Q: What does ML-r2SCAN+rVV10 with HSE06 band edges give for a film of Pnnm FeAs₂ (010) on P4₁2₁2 TeO₂ (110)?
A: The valence band discontinuity ΔEv (positive if higher in FeAs₂) is 1.1 eV.

Task: estimate the ML-r²SCAN result for MgAl₂TiO₆ (magnesium aluminum titanium oxide) (space group P2₁/c, no. 14).
Answer: shear modulus of elasticity 101 GPa